Values estimated by a neural network for known or invented materials (not calculations):

ML-DFT-r2SCAN run on CoNi electrode on amorphous SiO2 (remark: a learned potential made the glass) finished: ideal work of separation with unrelaxed surfaces = 0.83 J m-2
ML-r2SCAN+rVV10 run on amorphous 87.7SiO2–7P2O5–5.3BaO (mol%) (remark: a learned potential made the glass) finished: formation energy relative to the pure elements = -2.89 eV atom⁻¹
ML-r2SCAN+D3 run on amorphous Ga23Te62S15 (remark: a learned potential made the glass) finished: predicted Eg (without band tails) = 1.03 eV
ML-r2SCAN+rVV10 run on Mg3HgSn2Se8 (Pc), (101) surface finished: ionization energy = 5.92 eV
ML-DFT-r2SCAN run on SrThF6 (#225) finished: hole eff. mass = 5.5 mₑ
ML-DFT-r2SCAN run on PbRe electrode on amorphous ZrO2 (remark: a learned potential made the glass) finished: ideal work of separation with unrelaxed surfaces = 0.25 J m-2
ML-DFT-r2SCAN run on Tm2UPuO8 (#47) finished: hole eff. mass = 3.06 mₑ
ML-DFT-r2SCAN run on Li7Ga7Si3Ge8 (#56), at 300 K finished: lattice thermal conductivity κ_pure of isotopically pure material = 2.85 W/mK
ML-r2SCAN+rVV10 run on NiS(11-20) (R3m) deposited on Pt(111) (Fm-3m), lattice match 2 (remark: this method failed a lab check) finished: work per unit area to separate the interface into two free surfaces = 2.40 J m-2
ML-DFT-r2SCAN run on TlIn2SbTeO8 (#2) finished: me* = 0.68 mₑ
ML-DFT-r2SCAN run on Ni3Au electrode on amorphous Al2O3 (remark: a learned potential made the glass; this method failed a lab check) finished: EWF = 4.59 eV
ML-r2SCAN+rVV10 with HSE06 band edges run on NdZn(110) (Pm-3m) on AlGaN2(100) (Pmc21) [wurtzite (11-20)] (remark: this method failed a lab check; 4f levels left out) finished: Schottky barrier to the conduction band = 1.97 eV
ML-r2SCAN+rVV10 with HSE06 band edges run on SrAs(10-10) (P-62m) on top of CrN(100) (Fm-3m) finished: valence band offset of SrAs with respect to CrN = 0.61 eV
ML-DFT-HSE06 run on Ir2S3 (#60), sulfur-site nitrogen (N(S)) (remark: further charges may be stable) finished: transition level ε(0/−) measured from the VBM = 0.29 eV
ML-DFT-r2SCAN run on amorphous Si84B16 oxynitride with 11% N (remark: a learned potential made the glass) finished: DC dielectric constant = 4.04
ML-DFT-r2SCAN run on YAlMnO6 (#102) finished: predicted E_gap = 0.12 eV